Approximate values from a learned model for materials that may not exist.

| Crystal | Symmetry | Method | Remark | Result |
|---|---|---|---|---|
| amorphous Nb0.7Ti0.3Ox | - | ML-r2SCAN | a learned potential made the glass | static k value 26.5 |
| amorphous HfTeTiOx (Hf:Te:Ti = 54:32:14) | - | ML-r2SCAN | a learned potential made the glass | static k value 18.4 |
| CaVO2(PO4) | #14 | ML-PBE0 | - | low-frequency dielectric constant 11.1 |
| K2Sm2IrO7 | #167 | ML-r2SCAN and HSE06 | - | low-frequency dielectric constant 15.1 |